However they are worded, all statements below give machine-learned estimates of the named method's results, not calculations or measurements. Some random noise has been added.

The entry for Br occupying one O site and As at a site normally held by O on neighbouring sites in monoclinic HfO2 records the ML-predicted HSE06 binding energy (neutral pair relative to its separate neutral parts, positive if bound) as 2.8 eV.
ML-predicted HSE06 puts the binding energy (drop in energy from two distant neutral defects to one neutral pair) for a substitutional N atom and substitutional Se on the Ge site side by side in germanium at 2.5 eV.
Evaluating the impurity-modified work of separation for a film of AgMg(110) on N-ended ε-Fe2N-type Ta2N(11-21) with F impurities at 2.9e14 cm⁻² at the interface (remark: this method has passed no lab check, and failed one on pairs that react) with ML-predicted r2SCAN+rVV10 gives 1.2 J/m2.
For the Au_Si substitutional defect paired with substitutional Cd on the Si site at nearest-neighbour distance in SiGe, ordered as zinc blende (the real alloy is random), we find the ML-predicted HSE06 binding energy (drop in energy from two distant neutral defects to one neutral pair) to be 0.5 eV.
ML-predicted r2SCAN predicts the segregation energy (dopant energy at the best interface site minus that inside the semiconductor) for a single Cr interstitial placed at the Mo2B-on-Si(001) interface (remark: an idealized interface) to be -2.2 eV.
When Ti-ended tetragonal perovskite-type PbTiO3(100) covered first with S at a coverage of 0.11 ML and then with Au(111) (remark: this method failed a lab check: a work of adhesion's change between two substrates) is treated with ML-predicted r2SCAN+rVV10, the interfacial work of separation is 0.6 J/m2.
If ML-predicted HSE06 is used for a cluster of two Ge and one Al substituted next to a vacancy in Si (remark: all defects neutral), the resulting total vacancy-dopant binding energy is about 2.74 eV.
ML-predicted HSE06 | P occupying one Sb site next to the Pd_i defect in zinc-blende GaSb | pair dissociation energy (energy needed to split the neutral pair into isolated neutral defects) | 0.53 eV
Applied to an interstitial Mn atom at the interface between Ta2Co (relaxed from COD 1524529) and Si(111) (remark: an idealized interface), ML-predicted r2SCAN gives the segregation energy (dopant energy at the best interface site minus that inside the semiconductor) as about -2.6 eV.
Estimated pairwise binding energy for a complex of the Ti_i defect and substitutional Fe on the Zn site at nearest-neighbour separation in ZnS (F-43m) (remark: all defects neutral) (ML-predicted HSE06): about 3.2 eV.
For a system consisting of a vacancy decorated with three As on adjacent substitutional sites in Ge after capturing Nb at an interstitial site (remark: all defects neutral), the ML-predicted HSE06 interstitial trapping energy is 2.46 eV.
The minimum segregation energy (interface minus semiconductor interior, at the most favourable site) that ML-predicted r2SCAN assigns to the F_i defect at the Mg/Si(110) interface (remark: an idealized interface) is -3.5 eV.
For the interfacial dopant segregation energy for the Na_i defect located at the Si(001)/HfGe boundary (remark: an idealized interface), the ML-predicted r2SCAN value is -2.3 eV.
In ML-predicted HSE06, the binding energy (energy released when two neutral defects form a neutral pair) associated with a complex of interstitial Cu and Ag at an interstitial site at nearest-neighbour separation in hexagonal La2O3 is 1.2 eV.
